# Learned estimates of DFT results for possibly hypothetical materials (not first-principles results)

Crystal, Space group, Case, Theory, Remark, Result
ZrMn8Zn3W4N16, P-1, -, ML-r²SCAN, -, "average lattice thermal conductivity κL at 300 K without isotope scattering (Boltzmann transport equation, r2SCAN) 6.7 W m-1 K-1"
AlSb3O6, P6_322, -, ML-HSE06, -, εs 12.3
In3BAs4, P-43m, "paired B-on-In and In-on-B antisites, charge: 0", ML-r²SCAN+rVV10, -, formation energy of a close antisite pair 1.25 eV
CaAg(010) (Cmcm) on Ta2N(10-10) (P-31m), -, -, ML-r²SCAN+rVV10, this method failed a lab check, work of separation (WoS) 2.23 J m-2
Ca3Zn4Ga4 (1 0 7), Immm, -, ML-r²SCAN, -, WF 3.65 eV
Pd2Sb2Te3 (10-11), R-3m, -, ML-r²SCAN+rVV10, -, WF 4.77 eV
CaGeBi (1 1 0), P2/m, -, ML-RPBE, -, hydrogen adsorption energy calculated with the RPBE functional 0.08 eV
Ca3MgZn4, P4/mmm, (101) surface, ML-r²SCAN, -, WF 3.00 eV
1L arsenene supported on NiAl(110), -, -, ML-r²SCAN+rVV10, -, ideal work of separation (unrelaxed) 1.11 J m-2
BaUFeBiO5, P-1, -, ML-r²SCAN+U, -, formation energy per atom -2.50 eV/atom
Ti9V3Pd23Pt3, Cmm2, -, ML-r²SCAN, -, bare plasma frequency ωpl 2.10 eV
Cs2PaBr5F, I4mm, -, ML-r²SCAN+rVV10, -, shear modulus μ 8.5 GPa
glassy Se0.67Ge0.25Ga0.08, -, -, ML-HSE06, a learned potential made the glass, predicted energy gap excluding band tails 2.19 eV
KLiMgS2, Cm, -, ML-r²SCAN+rVV10, -, predicted energy gap 3.77 eV
amorphous As32Ga14Si7S47, -, -, ML-r²SCAN+D3, a learned potential made the glass, formation energy -0.31 eV/atom
Np2HfGaN2, P6_3/mmc, -, ML-r²SCAN, -, shear modulus μ 85 GPa